At the ML model of a learned potential level, non-crystalline Si0.74Mg0.2Ti0.06O1.14N0.44 shows a ρ of 2.65 g/cm³.
At the ML-r²SCAN level, LaIr5 on BAs(001) shows an interface energy per unit area of -0.17 J/m².
According to ML-r²SCAN, In6Ga3Sb2Ir3Rh [Ima2] has an estimated Eg of 0.00 eV.
According to ML-r2SCAN+rVV10, Th2AsSN [Cc] has an estimated Eg of 1.02 eV.